Output of a DFT surrogate for materials that may not exist (not calculations):

Within ML-r2SCAN+rVV10 and r2SCAN, SnGe2Se3S3 (R3) is found to have an effective e_33 along the optimum direction of 0.12 C m⁻². orthorhombic BaCa₃Ge₂ (Cmc2₁) was studied in ML-DFT (r2SCAN), where its effective e_33 along the optimum direction equals 0.31 C m⁻².